| compound | symmetry | case | method | remark | result |
|---|---|---|---|---|---|
| triclinic monocalcium aluminate (CaAl2O4) | #2 | - | ML-r2SCAN+U | - | shear modulus of elasticity 59 GPa |
| InxGa1−xAs (x = 0.8125)/AlSb heterojunction, strained to In0.625Al0.375As (001) | - | - | ML-HSE06+SOC | this method failed a lab check | valence band offset (In0.8125Ga0.1875As relative to AlSb) -0.4 eV |
| CaCdAsH | P63mc | - | ML-DFT (r2SCAN) | - | electron effective mass m* 0.3 m₀ |
| Y3Pd2 | R-3 | (10-11) surface | ML-RPBE | - | adsorption energy of atomic nitrogen at the GGA-RPBE level -2.5 eV |